Machine-learning estimates, not calculations

Formula	Theory	Remark	Work of separation per unit area [J/m2]
AlAsO4 (01-12) covered by Nb3Si (110)	ML-predicted r²SCAN+rVV10	this method failed a lab check: work of separation	3.39